Surrogate-model predictions

{"compound": "film of monoclinic Cu6Sn5(100) on orthorhombic ScAlO3(100)", "method": "ML-predicted r2SCAN+rVV10", "remark": "this method failed a lab check: work of separation", "separation work [J/m2]": 0.95}
{"compound": "film of tetragonal MgGeAs2(001) on tetragonal Ca4As2O(101)", "method": "ML-predicted r2SCAN+rVV10", "separation work [J/m2]": 1.1}